ML-r2SCAN+U gives KCu(HSeO3)2Br (space group P2/c) a hole effective mass mp* of 8 m_e.
ML-HSE gives the (010) facet of Hg2ZnTe3 (space group Cmc21) (from the bulk band edges) an ionization potential of 5.3 eV.
ML-r2SCAN+rVV10 gives Pt2PdSn4Se12 (space group C2/m) a predicted energy band gap of 0.1 eV.
ML-r2SCAN+rVV10 with HSE06 band edges gives a hexagonal Ti(0001)/cubic InP(110) stack, coincidence cell 4 (remark: this method failed a lab check) a Schottky barrier to the conduction band of 0.3 eV.